Machine-learning estimates, not calculations

When Ni3S2(21-31) (R32)/LaLuO3(111) (Pnma) is calculated with ML-r²SCAN+rVV10 (remark: this method failed a lab check: work of separation), the W_sep is 1.11 J/m2.
We ran ML-r²SCAN+rVV10 on Cmcm YGe3(001) on P-3m1 CaI2(0001) (remark: this method failed a lab check: work of separation) and found that its W_sep is 0.28 J/m2.